Values estimated by a neural network for materials that may not exist

Within ML-r²SCAN with HSE06 band edges, a La_Sr center in SrGa4P4Se (R3m) (growth conditions giving the lowest defect formation energy) (remark: further charges may be stable) is found to have a ΔHf (EF = E_VBM + Eg/2) of 0.20 eV.